| Crystal | Symmetry | System | Theory | Remark | Result |
|---|---|---|---|---|---|
| YRh2 on CdTe(001) | - | - | ML-r²SCAN with HSE06 band edges | this method failed a lab check | electron barrier 0.17 eV |
| Ba2Mn2O5 | Pbam | (010) surface, from the bulk band edges | ML-r²SCAN+U | - | ionization energy 3.90 eV |
| amorphous Y17.3Nb10Hf7.3O65.5 | - | - | ML-r2SCAN meta-GGA | a learned potential made the glass | static dielectric constant 20.9 |
| Sr2BeAsN | P21/m | (10-1) surface, from the bulk band edges | ML-r2SCAN meta-GGA | - | ionization energy 3.16 eV |
| TiCrAgS2O2 | Pmn21 | - | ML-r2SCAN meta-GGA | - | mean linear thermal expansion at 300 K 10.5 ppm/K |
| Y2CoRuO6 | P21/c | - | ML-r²SCAN+U and HSE06 | - | static dielectric constant 17.6 |
| EuSi2 on Si(001), with segregated Al | - | - | ML-r²SCAN with HSE06 band edges | this method failed a lab check | electron barrier 0.57 eV |
| amorphous Zr46Ti30La24 oxide | - | - | ML-r²SCAN+rVV10 | a learned potential made the glass | formation energy -3.62 eV/atom |